Machine-learning estimates, not calculations

body-centered cubic W(110) deposited on Li3As(10-10) was studied in surrogate r²SCAN+rVV10 (remark: this method failed a lab check: work of separation), where its ideal work of separation (W_sep) equals 1.5 J m⁻².

Within surrogate r²SCAN+rVV10, BeSe(110) deposited on MgTiO3(10-14) is found to have an ideal work of separation (W_sep) of 1.3 J m⁻².

Fm-3m Pb(100) on Pm-3m ThRh3(111) was studied in surrogate r²SCAN+rVV10, where its ideal work of separation (W_sep) equals 2.6 J m⁻².

Within surrogate r²SCAN+rVV10, BaAg2(112) deposited on ZnTe(110) (remark: this method failed a lab check: work of separation) is found to have an ideal work of separation (W_sep) of 0.9 J m⁻².

Within surrogate r²SCAN+rVV10, W5Si3(110) deposited on SrWO4(112) (remark: this method failed a lab check: work of separation) is found to have an ideal work of separation (W_sep) of 1.2 J m⁻².

the rhombohedral oxyfluoride-structured YOF(0001)/Pd(111) interface was studied in surrogate r²SCAN+rVV10 (remark: this method failed a lab check: a work of adhesion's change between two substrates), where its separation work equals 0.6 J m⁻².

the rhombohedral perovskite-structured LaAlO3(11−20)/Al(001) interface was studied in surrogate r²SCAN+rVV10 (remark: this method failed a lab check: a work of adhesion's change between two substrates), where its separation work equals 1.3 J m⁻².

Fm-3m Co2FeGa(100) on Fm-3m PbF2(110) was studied in surrogate r²SCAN+rVV10 (remark: this method failed a lab check: work of separation), where its ideal work of separation (W_sep) equals 1 J m⁻².

Within surrogate r²SCAN+rVV10, ZrIr3(100) deposited on YCu5(10-10) is found to have an ideal work of separation (W_sep) of 4.6 J m⁻².

I4/mcm CuAl2(211) on P-3m1 Rb2PtC2(10-10) was studied in surrogate r²SCAN+rVV10 (remark: this method failed a lab check: work of separation), where its ideal work of separation (W_sep) equals 0.4 J m⁻².

Within surrogate r²SCAN+rVV10, SrPd5(10-10) deposited on Ta3B2(110) is found to have an ideal work of separation (W_sep) of 4.7 J m⁻².

I-42d CuAlSe2(103) on R-3m Ba3P2O8(0001) was studied in surrogate r²SCAN+rVV10, where its ideal work of separation (W_sep) equals 0.4 J m⁻².

Ni2B(110) deposited on BaWO4(101) was studied in surrogate r²SCAN+rVV10 (remark: this method failed a lab check: work of separation), where its ideal work of separation (W_sep) equals 0.9 J m⁻².

Within surrogate r²SCAN+rVV10, TaO2(100) deposited on RbSmS2(10-14) (remark: this method failed a lab check: work of separation) is found to have an ideal work of separation (W_sep) of 0.6 J m⁻².

Within surrogate r²SCAN+rVV10, the FeSi-structured CoSi(001)/CoAl(110) interface (remark: this method has passed no lab check, and failed one on pairs that react) is found to have a separation work of 3.6 J m⁻².

TaRu(110) deposited on Ni2In3(01-11) was studied in surrogate r²SCAN+rVV10, where its ideal work of separation (W_sep) equals 3 J m⁻².